# Neural-network predictions for possibly hypothetical materials (not simulated directly)

amorphous 44.9In2O3-55.1ZnO (mol%) by ML-r²SCAN+rVV10 (remark: a learned potential made the glass) → formation energy relative to the pure elements -1.7 eV per atom
amorphous 32.3La2O3-25.2B2O3-42.5SiO2 (mol%) by ML-r²SCAN+rVV10 (remark: a learned potential made the glass) → formation energy relative to the pure elements -3.2 eV per atom
hexagonal Sm3CuSiS7 (No. 173) by ML-r2SCAN meta-GGA → bulk modulus K 73 GPa
Al58Ta36Co6 metallic glass by ML-r2SCAN meta-GGA (remark: a learned potential made the glass) → density (d) 8.7 g/cm3
hexagonal Mg14NiBi (No. 187) by ML-r2SCAN meta-GGA → bulk modulus K 43 GPa
amorphous 34.5SiO2-14.9Ga2O3-26.4TiO2-24.1ZnO (mol%) by ML-r2SCAN meta-GGA (remark: a learned potential made the glass) → static dielectric constant ε_0 11
Zr4AsTe5 (R-3m) by ML-r2SCAN meta-GGA → plasma energy 2.8 eV
Zn2SiO4 (Pbca), Ir on Si's site by an ML model of the study of a defect (r²SCAN, against HSE06's band edges, with one trapped carrier's self-interaction removed) (remark: further charges may be stable) → E_f(defect) at E_F = (E_V + E_C)/2 for the most favorable chemical potentials 2.9 eV
Na2Sr3B5O8(SO4)2(OH)2F (C2/c) by ML-r2SCAN meta-GGA → modulus of elasticity in shear 36 GPa
a-SiO2/(Ag,Sm)O_x/a-HfO2 (Ag:Sm = 75:25 in the interlayer) by ML-r2SCAN meta-GGA (remark: a learned potential made the glass; this method failed a lab check; the HfO2 is largely crystalline) → V_t shift -0.88 V
monoclinic Na4NpSc2UTe8 (No. 4) by ML-r²SCAN+rVV10 → predicted electronic band gap 0.4 eV
rhombohedral CuZnScO3 (No. 160), nitrogen replacing oxygen (NO) by ML-r²SCAN with HSE06 band edges (remark: further charges may be stable) → (+/0) level relative to the valence band maximum 0.2 eV
orthorhombic Ta7Si (No. 47) by ML-GGA-PBEsol → intrinsic resistivity at 300 K 72 micro-ohm cm
HfTiV2Ge2 (I4mm) by ML-r2SCAN meta-GGA → modulus of elasticity in shear 75 GPa
a-Al0.9Ca0.1O1.45 on top of 4H-SiC by ML-r²SCAN with hybrid band edges (remark: a learned potential made the glass; this method failed a lab check) → electron barrier height 0.9 eV
tetragonal ordered CdTe0.5Se0.5 (No. 115), (112) face by ML-RPBE → N adsorption energy (RPBE) 2.7 eV
AlGaN2 (10-10)–HfGe2 interface by ML-r²SCAN with HSE06 band edges (remark: this method failed a lab check) → n-type Schottky barrier 1.4 eV
rhombohedral ZnAlSbSe (No. 160), magnesium replacing aluminum (MgAl), growth conditions giving the lowest defect formation energy by ML-r²SCAN+rVV10 with HSE06 band edges (remark: further charges may be stable) → formation energy (E_F = E_g/2) 1.3 eV
γ′-Cu3Al (100)/cubic LaP (100) contact by ML-r²SCAN+rVV10 with HSE06 band edges (remark: this method failed a lab check) → n-type Schottky barrier -0.4 eV
tetragonal BaAg2GaGe (No. 129) by ML-r2SCAN meta-GGA → plasma energy 4.4 eV
orthorhombic GaSnF5 (No. 71), (010) face by ML-r²SCAN+rVV10 → surface energy γ 0.3 J/m2
cubic CaIn2O4 (No. 227), magnesium replacing indium (MgIn) by ML-HSE06 hybrid DFT (remark: further charges may be stable) → (0/-) level relative to the valence band maximum 0.7 eV
trigonal Ba2IrIn6 (No. 164), (0001) face by ML-r2SCAN meta-GGA → vacuum work function 2.9 eV
RhIn on diamond(001) by ML-r²SCAN with HSE06 band edges (remark: this method failed a lab check) → n-type Schottky barrier 4.5 eV